Estimates for ideal, clean interfaces

Im-3m W(100) on P6/mmm La10Si8O3(10-10) by ML-r²SCAN+rVV10 => separation work 3.85 J m-2
Im-3m Na(110) on Pnma CaH2(100) by ML-r²SCAN+rVV10 (remark: this method failed a lab check: work of separation) => separation work 0.5 J m-2
Pt₃Sn(111)/LiYF₄(112) interface by ML-r²SCAN+rVV10 (remark: this method failed a lab check: a work of adhesion's change between two substrates) => ideal work of separation (W_sep) 0.45 J m-2
InSb(100) grown on AuBr(001) by ML-r²SCAN+rVV10 => separation work 0.24 J m-2
F-43m BeTe(110) on Fm-3m Na2S(111) by ML-r²SCAN+rVV10 => separation work 0.23 J m-2
Be(0001) grown on Pt₃Si(10-1) by ML-r²SCAN+rVV10 => separation work 3.36 J m-2
Al(111)/Y₂SiO₅(001) interface by ML-r²SCAN+rVV10 (remark: this method failed a lab check: a work of adhesion's change between two substrates) => ideal work of separation (W_sep) 0.98 J m-2
Cmcm Y3Ge4(001) on I4/mcm TlInTe2(100) by ML-r²SCAN+rVV10 (remark: this method failed a lab check: work of separation) => separation work 0.92 J m-2
Ca₄Al₆O₁₃(100) grown on ZnSe₂(100) by ML-r²SCAN+rVV10 => separation work 0.71 J m-2
CoSi₂(111) grown on FeAl₆(111) by ML-r²SCAN+rVV10 => separation work 2.51 J m-2
Bi₂Ir₂O₇(100) grown on FeSi(110) by ML-r²SCAN+rVV10 (remark: this method failed a lab check: work of separation) => separation work 2.41 J m-2
HfIr₃(111) grown on Mo₅Si₃(110) by ML-r²SCAN+rVV10 => separation work 5.09 J m-2
Cu₃VSe₄(100) grown on Cu₂CdSnS₄(001) by ML-r²SCAN+rVV10 => separation work 0.87 J m-2
Zr(0001)/TaC(001) interface by ML-r²SCAN+rVV10 (remark: this method has passed no lab check, and failed one on pairs that react) => ideal work of separation (W_sep) 3.45 J m-2
Ti₃Al(0001) grown on LaInO₃(110) by ML-r²SCAN+rVV10 (remark: this method failed a lab check: work of separation) => separation work 3.42 J m-2
Fd-3m YPt2(100) on Cmc21 Rb2Se3(010) by ML-r²SCAN+rVV10 (remark: this method failed a lab check: work of separation) => separation work 1.49 J m-2
Ag(001)/CaWO₄(112) interface by ML-r²SCAN+rVV10 (remark: this method failed a lab check: a work of adhesion's change between two substrates) => ideal work of separation (W_sep) 0.62 J m-2
Sr(001) on ThO2(110) (fluorite structure) by ML-r²SCAN+rVV10 (remark: this method failed a lab check: a work of adhesion's change between two substrates) => ideal work of separation (W_sep) 0.92 J m-2
Pbcn Mo2C(101) on P4/n SrBr2(100) by ML-r²SCAN+rVV10 (remark: this method failed a lab check: work of separation) => separation work 1.09 J m-2
hexagonal Co(10-11) grown on RbSmO₂(0001) by ML-r²SCAN+rVV10 (remark: this method failed a lab check: work of separation) => separation work 0.51 J m-2
Nb₃Te(110) grown on CaTiO₃(001) by ML-r²SCAN+rVV10 (remark: this method failed a lab check: work of separation) => separation work 2.38 J m-2
TiTc(100) grown on W₂C(010) by ML-r²SCAN+rVV10 => separation work 5.52 J m-2
Ru(0001) on YSi(111) (CrB structure) by ML-r²SCAN+rVV10 (remark: this method has passed no lab check, and failed one on pairs that react) => ideal work of separation (W_sep) 3.56 J m-2
Re(10-11) grown on SrSn(010) by ML-r²SCAN+rVV10 => separation work 1.7 J m-2
Co₂MnGe(100) grown on Sr₂TiO₄(001) by ML-r²SCAN+rVV10 (remark: this method failed a lab check: work of separation) => separation work 1.98 J m-2
R-3c Ga2O3(0001) on P-3m1 ZrS2(0001) by ML-r²SCAN+rVV10 => separation work 0.4 J m-2
Nb₃B₄(001) grown on 4H SiC(10-10) by ML-r²SCAN+rVV10 (remark: this method failed a lab check: work of separation) => separation work 4.46 J m-2
monoclinic HfZrO₄(001) [ferroelectric hafnia (100)] grown on AlF₃(01-12) by ML-r²SCAN+rVV10 => separation work 1.75 J m-2
AlB₂(10-11) grown on WB₂(0001) by ML-r²SCAN+rVV10 => separation work 5.27 J m-2
PbZrO₃(100) grown on Ca₃BiN(110) by ML-r²SCAN+rVV10 => separation work 2.12 J m-2
Hf(0001)/Al-terminated LiAlO₂(101) interface by ML-r²SCAN+rVV10 (remark: this method failed a lab check: a work of adhesion's change between two substrates) => ideal work of separation (W_sep) 2.36 J m-2
W(110)/Sn-terminated CaSnO₃(010) interface by ML-r²SCAN+rVV10 (remark: this method failed a lab check: a work of adhesion's change between two substrates) => ideal work of separation (W_sep) 3.15 J m-2